Estimates for ideal, clean interfaces

β-YSF(0001)/orthorhombic bismuth oxysulfide (021) interface by ML-r2SCAN+rVV10 → work per unit area to separate the interface into two free surfaces 0.97 J/m^2
Fm-3m Ag(100) on P63mc CdBr2(0001) [4H polytype] by ML-r2SCAN+rVV10 (remark: this method failed a lab check: work of separation) → work per unit area to separate the interface into two free surfaces 0.39 J/m^2
P6222 NbSi2(0001) on F-43m NbRuSb(110) by ML-r2SCAN+rVV10 (remark: this method failed a lab check: work of separation) → work per unit area to separate the interface into two free surfaces 3.33 J/m^2
bcc tungsten(111)/β-WP2(010) interface by ML-r2SCAN+rVV10 → work per unit area to separate the interface into two free surfaces 3.71 J/m^2
cadmium(0001)/vanadium carbide (001) (rock salt type) interface by ML-r2SCAN+rVV10 (remark: this method has passed no lab check, and failed one on pairs that react) → reversible work per unit area to separate the interface into two free surfaces 1.05 J/m^2
orthorhombic calcium sulfate (010)/ferroelectric orthorhombic zirconia(100) interface by ML-r2SCAN+rVV10 → work per unit area to separate the interface into two free surfaces 0.76 J/m^2
MoSi2-type TaNi2(110)/hexagonal nickel nitride (0001) interface by ML-r2SCAN+rVV10 → work per unit area to separate the interface into two free surfaces 5.31 J/m^2
C15 YRh2(110)/cubic rubidium iodide (110) interface by ML-r2SCAN+rVV10 (remark: this method failed a lab check: work of separation) → work per unit area to separate the interface into two free surfaces 0.8 J/m^2
trigonal titanium diselenide (0001)/cubic nickel monoaluminide (110) interface by ML-r2SCAN+rVV10 → work per unit area to separate the interface into two free surfaces 0.85 J/m^2
cubic cobalt aluminide (110)/ilmenite-type calcium stannate (10-14) interface by ML-r2SCAN+rVV10 (remark: this method failed a lab check: work of separation) → work per unit area to separate the interface into two free surfaces 1.93 J/m^2
rhombohedral indium fluoride (0001)/trigonal Ho2O2Se(0001) interface by ML-r2SCAN+rVV10 → work per unit area to separate the interface into two free surfaces 1.09 J/m^2
hafnium(0001)/sodium chloride (001) (rock salt type) interface by ML-r2SCAN+rVV10 (remark: this method failed a lab check: a work of adhesion's change between two substrates) → reversible work per unit area to separate the interface into two free surfaces 0.54 J/m^2
L12 trinickel silicide (111)/tetragonal molybdenum dioxide (100) interface by ML-r2SCAN+rVV10 → work per unit area to separate the interface into two free surfaces 1.28 J/m^2
Pnma Pt2Ge3(100) on P63/mmc Lu(10-11) by ML-r2SCAN+rVV10 → work per unit area to separate the interface into two free surfaces 4.1 J/m^2
cubic cobalt aluminide (110)/hexagonal copper scandium oxide (11-20) interface by ML-r2SCAN+rVV10 (remark: this method failed a lab check: work of separation) → work per unit area to separate the interface into two free surfaces 1.51 J/m^2
copper(001)/sodium tantalate (010) (orthorhombic perovskite type) interface by ML-r2SCAN+rVV10 (remark: this method failed a lab check: a work of adhesion's change between two substrates) → reversible work per unit area to separate the interface into two free surfaces 0.66 J/m^2